Estimates for ideal, clean interfaces

At the ML-predicted r2SCAN+rVV10 level, a β-Mn-type Mo3Al2C (100)/orthorhombic Hf3AlN (021) stack shows a work of separation per unit area of 4.5 J/m^2.

At the ML-predicted r2SCAN+rVV10 level, an antiperovskite Ti3InN (111)/monoclinic Ga4GeO8 (20-1) stack (remark: this method failed a lab check: work of separation) shows a work of separation per unit area of 1.8 J/m^2.